- AgMg2InS4 (space group Cm, #8): ML-r2SCAN meta-GGA electronic permittivity by r2SCAN 4.97
- WH2 (space group Fm-3m, #225): ML-r2SCAN meta-GGA plasma frequency 6.54 eV
- BeTe (110)/VIr interface: ML-r²SCAN with HSE06 band edges (remark: this method failed a lab check) electron barrier 1.69 eV
- Sr2V10O23 (space group R3): ML-r²SCAN+U+rVV10 shear modulus 41.9 GPa
- YGaO3 (space group R-3c): ML-r2SCAN meta-GGA bulk modulus 191 GPa
- film of NaErS2 (10-14) on TaRu (110): ML-r²SCAN+rVV10 (remark: this method failed a lab check) work of separation 1.87 J/m²
- (111)-oriented lithium gallium nitride surface (space group Ia-3, #206): ML-r2SCAN meta-GGA ionization energy 3.28 eV
- Ru4ZnAlC2 (space group P-6m2, #187): ML-r2SCAN meta-GGA formation energy -0.08 eV per atom